Rough figures, taken from calculations and perturbed at random

monoclinic zirconium(IV) oxide, Si(Zr)-Sc(Zr) pair
functional: approximate HSE06
E_b (isolated defects minus complex) for neutral defects: 0.07 eV

bixbyite diindium trioxide (Ia-3), Si(In)-C(O) pair
functional: approximate HSE06
remark: the host may rearrange around C_O–Si_In(+7); C_O–Si_In(+7) may not be converged; C_O(+6) may not be converged
E_b (isolated defects minus complex) for (C(O)–Si(In))^7+ from C(O)^6+ + Si(In)^1+: -0.25 eV

HfZrO4 (Pc), Sc on Hf's site next to Y on Zr's site, an ordered alloy
functional: approximate HSE06
remark: the host may rearrange around Sc_Hf–Y_Zr(+2); the host may rearrange around Sc_Hf(+1); the host may rearrange around Y_Zr(+1)
E_b (isolated defects minus complex) for (Sc(Hf)–Y(Zr))^2+ from Sc(Hf)^1+ + Y(Zr)^1+: 1.05 eV

α-quartz silicon(IV) oxide, As(Si)-Al(Si) pair
functional: approximate HSE06
E_b (isolated defects minus complex) for (Al(Si)–As(Si))^1+ from Al(Si)^0 + As(Si)^1+: 0.51 eV

β-trisilicon tetranitride, V(Si)-Hf(Si) pair
functional: approximate HSE06
remark: Hf_Si–v_Si(0) can rearrange into a lower defect; the host may rearrange around Hf_Si–v_Si(0); Hf_Si–v_Si can rearrange into a lower defect; v_Si can rearrange into a lower defect
E_b (isolated defects minus complex) for Fermi level at the valence band maximum: 1.67 eV

4H-SiC (P63mc), Sc on Si's site next to Ti on Si's site
functional: approximate HSE06
E_b (isolated defects minus complex) for Fermi level at the conduction band minimum: 0.19 eV

argutite (germanium(IV) oxide), H(i)-Sb(Ge) pair
functional: approximate HSE06
E_b (isolated defects minus complex) for (Sb(Ge)–H(i))^2+ from Sb(Ge)^1+ + H(i)^1+: -0.68 eV

gallium monoarsenide (GaAs), V(Ga)-Be(Ga) pair
functional: approximate HSE06
remark: Be_Ga–v_Ga can rearrange into a lower defect; v_Ga can rearrange into a lower defect
E_b (isolated defects minus complex) for (Be(Ga)–V(Ga))^1- from Be(Ga)^1- + V(Ga)^0: -0.03 eV